Estimates for ideal, clean interfaces

Within ML-predicted r²SCAN+rVV10, Ta(100) (Im$\bar{3}$m) deposited on BaMg$_2$As$_2$(0001) (P$\bar{3}$m1) (remark: this method failed a lab check: work of separation) is found to have an interfacial work of separation of 1.89 J/m2.
Within ML-predicted r²SCAN+rVV10, ScSe(100) (Fm$\bar{3}$m) deposited on Bi$_2$S$_3$(100) (Pnma) (remark: this method failed a lab check: work of separation) is found to have an interfacial work of separation of 1.01 J/m2.
Within ML-predicted r²SCAN+rVV10, CoSn(20$\bar{2}$1) (P6/mmm) deposited on MgAu(110) (Pm$\bar{3}$m) is found to have an interfacial work of separation of 1.89 J/m2.
Within ML-predicted r²SCAN+rVV10, TaRu(110) (P4/mmm) deposited on Sr$_2$NI(11$\bar{2}$0) (R$\bar{3}$m) (remark: this method failed a lab check: work of separation) is found to have an interfacial work of separation of 1.73 J/m2.
Within ML-predicted r²SCAN+rVV10, a film of Co(0001) on TeO$_2$(101) (paratellurite type) (remark: this method failed a lab check: a work of adhesion's change between two substrates) is found to have an interfacial work of separation of 1.36 J/m2.
WSi$_2$(110) (I4/mmm) deposited on YGa$_2$(10$\bar{1}$1) (P6/mmm) was studied in ML-predicted r²SCAN+rVV10, where its interfacial work of separation equals 2.62 J/m2.
Within ML-predicted r²SCAN+rVV10, HfB$_2$(11$\bar{2}$0) (P6/mmm) deposited on HfSi(001) (Pnma) is found to have an interfacial work of separation of 3.19 J/m2.
PbF$_4$(001) (I4/mmm) deposited on BaSnO$_3$(100) (Pm$\bar{3}$m) was studied in ML-predicted r²SCAN+rVV10, where its interfacial work of separation equals 1.15 J/m2.
I4/mcm Nb5Ge3(110) on C2/c LaNbO4(010) was studied in ML-predicted r²SCAN+rVV10 (remark: this method failed a lab check: work of separation), where its interfacial work of separation equals 1.42 J/m2.
Pm-3m RuAl(100) on P212121 KAs(001) was studied in ML-predicted r²SCAN+rVV10 (remark: this method failed a lab check: work of separation), where its interfacial work of separation equals 1.88 J/m2.
Pm-3m NbRh3(100) on F-43m ZnS(110) was studied in ML-predicted r²SCAN+rVV10 (remark: this method failed a lab check: work of separation), where its interfacial work of separation equals 2.28 J/m2.
Within ML-predicted r²SCAN+rVV10, FePd(001) (P4/mmm) deposited on Co$_3$O$_4$(100) (Fd$\bar{3}$m) (remark: this method failed a lab check: work of separation) is found to have an interfacial work of separation of 4.48 J/m2.
Within ML-predicted r²SCAN+rVV10, NbGa$_3$(112) (I4/mmm) deposited on Nb$_2$GaC(0001) (P6$_3$/mmc) is found to have an interfacial work of separation of 4.23 J/m2.
Within ML-predicted r²SCAN+rVV10, a film of Na(110) on OsO$_2$(110) (rutile type) (remark: this method has passed no lab check, and failed one on pairs that react) is found to have an interfacial work of separation of 1.64 J/m2.
PtGe(001) (Pnma) deposited on MoGe$_2$(001) (Pnma) was studied in ML-predicted r²SCAN+rVV10, where its interfacial work of separation equals 2.7 J/m2.
Within ML-predicted r²SCAN+rVV10, MoC(10$\bar{1}$0) (P$\bar{6}$m2) deposited on Si(111) (Fd$\bar{3}$m) (remark: this method failed a lab check: work of separation) is found to have an interfacial work of separation of 3.21 J/m2.
Within ML-predicted r²SCAN+rVV10, P63/mmc Ho(10-11) on P63/mmc Sm(0001) is found to have an interfacial work of separation of 2.28 J/m2.
Within ML-predicted r²SCAN+rVV10, Ru(10$\bar{1}$1) (P6$_3$/mmc) deposited on Nb$_5$Si$_3$(100) (I4/mcm) is found to have an interfacial work of separation of 5.09 J/m2.
P4/mmm MnPd(001) on Pmna PdP2O6(010) was studied in ML-predicted r²SCAN+rVV10 (remark: this method failed a lab check: work of separation), where its interfacial work of separation equals 1.39 J/m2.
CoGa(110) (Pm$\bar{3}$m) deposited on K$_2$MgH$_4$(001) (I4/mmm) was studied in ML-predicted r²SCAN+rVV10 (remark: this method failed a lab check: work of separation), where its interfacial work of separation equals 0.53 J/m2.
Pm-3m ZrRh3(110) on Fm-3m K2Se(111) was studied in ML-predicted r²SCAN+rVV10 (remark: this method failed a lab check: work of separation), where its interfacial work of separation equals 0.99 J/m2.
R-3m Bi2Te2S(0001) on P21/m PbTi3O7(100) was studied in ML-predicted r²SCAN+rVV10, where its interfacial work of separation equals 0.29 J/m2.
Within ML-predicted r²SCAN+rVV10, I-4 Ni3P(100) on P4/nmm LaCuOS(001) (remark: this method failed a lab check: work of separation) is found to have an interfacial work of separation of 2.2 J/m2.
AgAlS$_2$(101) (I$\bar{4}$2d) deposited on BaTiO$_3$(010) (Amm2) was studied in ML-predicted r²SCAN+rVV10, where its interfacial work of separation equals 1.04 J/m2.